# Machine-learning estimates for real and hypothetical materials (not first-principles results)

Calculations on the CaSnO3/NaSbO3 heterojunction, strained to SrTiO3 (001) with an ML model of a dielectric-dependent hybrid + SOC (remark: this method failed a lab check) yield an Ev(CaSnO3) - Ev(NaSbO3) of 0.1 eV.
With ML-r2SCAN, we obtain for GaO_x-inserted amorphous SiO2/HfO2 at a cation dose of 10.9×10¹⁴ cm⁻² (remark: a learned potential made the glass; this method failed a lab check; the HfO2 is largely crystalline) a change in threshold voltage of 0.13 V.
Calculations on the (20-21) face of S3Y2 [P-31c] (from the bulk band edges) with ML-HSE06 yield an ionization potential of 6.4 eV.
With an ML model of the study of adsorption in HSE06 (starting from r2SCAN's structures), we obtain for the (213) face of IrRu2V5 [I4/mmm] a HSE06 ΔE_ads(O) of -2.4 eV.
With ML-DD-RSH-CAM, we obtain for interstitial Ge in NaAlGe [F-43m] (remark: further charges may be stable) a (+/0) CTL above the VBM of 0.3 eV.
With an ML model of a dielectric-dependent hybrid + SOC, we obtain for β-Al2O3/β-Al0.75In0.25GaO3 on β-Ga2O3(001) (remark: this method failed a lab check) an Ec(β-Al0.75In0.25GaO3) - Ec(β-Al2O3) of -1.3 eV.
Calculations on the (11-20) face of GaRhTa [P6_3/mmc] with an ML model of the study of adsorption in HSE06+D4 (starting from r2SCAN+rVV10's structures) yield a sulfur adsorption energy E_ads at the HSE06-D4 level of -2.9 eV.
Calculations on GeSc5Se4V2Zr5 [I-43m] with ML-r2SCAN yield a predicted energy gap of 0.0 eV.